Estimated by a model fitted to DFT

[estimated HSE06] rock-salt MgO, N on O's site next to interstitial Ni: binding energy of the neutral pair = 2.86 eV
[estimated HSE06] tetragonal SrTiO3, nearest-neighbour pair of the Hf-on-Ti substitution and Sn occupying one Ti site: binding energy (positive if they attract) (between neutral defects) = -0.17 eV
[ML-HSE06] rhombohedral LaAlO3, substitutional indium on the aluminum sublattice next to strontium on the lanthanum site: binding energy of the complex formed via In_Al(0) + Sr_La(-1) → In_Al–Sr_La(-1) = -0.01 eV
[surrogate HSE06] monoclinic ZrO2 (space group P21/c), In_Zr substitution paired with Se on the O site: Fermi-level-dependent binding energy at the conduction band's bottom = 0.48 eV
[surrogate HSE06] m-HfO2, nearest-neighbor pair of an O atom occupying a Hf site and Nb replacing a Hf atom: binding energy (positive if they attract) (Nb_Hf(0) + O_Hf(-4) → Nb_Hf–O_Hf(-4)) = 0.8 eV
[ML-HSE06] 3C-SiC, Ga_C-N_C pair: binding energy of the +2 complex = -0.03 eV
[surrogate HSE06] zinc-blende GaSb, F substituting for Sb next to C occupying one Sb site: binding energy (positive if they attract) (between neutral defects) = 0.68 eV
[ML-HSE06] α-quartz SiO2 (space group P3221), B_Si-Na_Si complex: binding energy (positive if they attract) (B_Si(-1) + Na_Si(-2) → B_Si–Na_Si(-3)) = -0.32 eV
[estimated HSE06] zinc-blende GaAs, F on As's site next to Re on Ga's site: reaction energy gain for F_As(+2) + Re_Ga(0) → F_As–Re_Ga(+2) = 0.7 eV
[ML-predicted HSE06] hafnon, HfSiO4, Ta_Hf substitutional defect directly beside Zr on the Hf sublattice: binding energy with pair and constituents neutral = 0.04 eV
[ML-HSE06] Si2N2O (space group Cmc21), nearest-neighbour pair of Nb at a site normally held by Si and the Si monovacancy: binding energy (positive if they attract) (Nb_Si(0) + v_Si(-3) → Nb_Si–v_Si(-3)) = 2.51 eV
[estimated HSE06] θ-Al2O3, Hf_Al-La_Al complex: equilibrium binding energy at the valence band's top = -0.34 eV